Surrogate-model predictions

4H-SiC (P63mc), Cl_Si-Ga_Si complex by surrogate HSE06 (remark: shallow levels aren't counted) -> transition level below conduction band (+1/0) 1.45 eV
hexagonal La2O3 (P-3m1), rhenium atom occupying a lanthanum site beside hafnium on the lanthanum site by ML-HSE06 -> pair binding energy (Hf_La(0) + Re_La(-2) → Hf_La–Re_La(-2)) 0.76 eV
wurtzite GaN, complex of Nb occupying one Ga site and the Cd-on-Ga substitution at nearest-neighbour separation by surrogate HSE06 -> binding energy in the neutral charge state 2.92 eV
polar orthorhombic HfO2, complex of As substituting for O and a Cr interstitial by estimated HSE06 (remark: shallow levels aren't counted) -> transition level above valence band (0/-1) 4.02 eV
β-Ga2O3, Nb at a Ga site paired with Si replacing a Ga atom by ML-HSE06 (remark: shallow levels aren't counted) -> position of the +2/+1 level above the VBM 3.29 eV
monoclinic ZrO2 (P21/c), substitutional K on the Zr site as a nearest neighbour of the Fe_i defect by estimated HSE06 -> association energy for K_Zr(-3) + Fe_i(+1) → K_Zr–Fe_i(-2) 1.07 eV
bixbyite Y2O3, iodine on the oxygen site paired with a H_i interstitial by surrogate HSE06 -> Fermi-level-dependent binding energy at the conduction band's bottom 0.04 eV
orthorhombic Si2N2O, nearest-neighbour configuration of the V_Si defect and the N-on-O substitution by surrogate HSE06 -> binding energy (positive if they attract) (Fermi level at the conduction band's bottom) -2.09 eV
diamond cubic silicon, defect pair of tin on a lattice site and an interstitial vanadium atom by ML-estimated HSE06 -> pair binding energy (positive = bound) for neutral pair from neutral constituents 0.12 eV
wurtzite AlN, B_int in the +1 charge state by surrogate r2SCAN -> migration enthalpy 1.24 eV
theta-Al2O3, one I atom in place of a host O atom next to the Al vacancy by ML-predicted HSE06 (remark: shallow levels aren't counted) -> energy of the 0/-1 transition below the conduction band bottom 3.91 eV
wurtzite ZnO, Al on Zn's site next to Mn on Zn's site by ML-estimated HSE06 (remark: shallow levels aren't counted) -> ε(+2/+1) − E_V 0.44 eV
ZnTe, interstitial Se atoms, q = -2, zinc-blende by surrogate r2SCAN -> energy barrier for diffusion (excluding formation) 1.12 eV
rhombohedral YOF, interstitial Sn with charge 0 by ML-r2SCAN -> diffusion barrier 1.36 eV
alpha-BeO, nearest-neighbor pair of an extra, interstitial Ni atom and Ge replacing a Be atom by ML-HSE06 (remark: shallow levels aren't counted) -> thermodynamic +4/+3 level above the valence band 1.61 eV
Nb (Im-3m), F interstitial, bcc by estimated r2SCAN -> activation energy for migration 0.72 eV